Estimated by a model fitted to DFT

Within surrogate DFT-HSE06, Ba on Zr's site next to Nb on Zr's site in monoclinic ZrO2 [P21/c] (remark: shallow levels aren't counted) is found to have an E(+1/−1) - E$_{VBM}$ of 1.43 eV. A cobalt interstitial defect neighboring a hydrogen interstitial defect (Co$_{\mathrm{i}}$–H$_{\mathrm{i}}$) in wurtzite aluminum nitride [P6$_3$mc] was studied in ML-DFT-HSE06 (remark: shallow levels aren't counted), where its E(0/−1) - E$_{VBM}$ equals 5.21 eV. Silver incorporated on the silicon sublattice neighboring antimony incorporated on the carbon sublattice (Ag$_{\mathrm{Si}}$–Sb$_{\mathrm{C}}$) in 4H-silicon carbide [P6$_3$mc] was studied in surrogate DFT-HSE06 (remark: shallow levels aren't counted), where its E$_{CBM}$ - E(−1/−2) equals 0.96 eV. Hafnium incorporated on the gallium sublattice neighboring sulfur incorporated on the nitrogen sublattice (Hf$_{\mathrm{Ga}}$–S$_{\mathrm{N}}$) in alpha-gallium nitride was studied in ML-predicted DFT-HSE06, where its E$_b$ for p-type limit, E$_F$ = E$_v$ (energy cost of separating the pair) equals -0.75 eV. In on B's site next to interstitial H in BN [F-43m] was studied in ML-DFT-HSE06, where its E$_b$ for In$_{\mathrm{B}}$[0] + H$_{\mathrm{i}}$[−1] -> (In$_{\mathrm{B}}$–H$_{\mathrm{i}}$)[−1] (energy cost of separating the pair) equals 0.55 eV. Within ML-DFT-HSE06, boron on a lattice site neighboring lithium on a lattice site (B$_{\mathrm{Si}}$–Li$_{\mathrm{Si}}$) in diamond cubic silicon [Fd-3m] (remark: shallow levels aren't counted) is found to have an E(+1/0) - E$_{VBM}$ of 0.04 eV. Within surrogate DFT-r2SCAN, vanadium migration by the interstitial mechanism in LaAlO3 [R-3c] (rhombohedral, charge 0) is found to have a migration barrier of 1.65 eV. Niobium incorporated on the hafnium sublattice neighboring a potassium interstitial defect (Nb$_{\mathrm{Hf}}$–K$_{\mathrm{i}}$) in monoclinic hafnium oxide was studied in ML-estimated DFT-HSE06, where its E$_b$ for Nb$_{\mathrm{Hf}}$[−1] + K$_{\mathrm{i}}$[+1] -> (Nb$_{\mathrm{Hf}}$–K$_{\mathrm{i}}$)[0] (energy cost of separating the pair) equals 0.53 eV. Within ML-predicted DFT-HSE06, iron incorporated on the silicon sublattice neighboring a missing oxygen atom (Fe$_{\mathrm{Si}}$–v$_{\mathrm{O}}$) in α-quartz silica (remark: shallow levels aren't counted) is found to have an E(+1/0) - E$_{VBM}$ of 3.89 eV. Cu on Al's site next to Sn on Al's site in α-Al2O3 [R-3c] was studied in estimated DFT-HSE06 (remark: shallow levels aren't counted), where its E(0/−1) - E$_{VBM}$ equals 3.41 eV.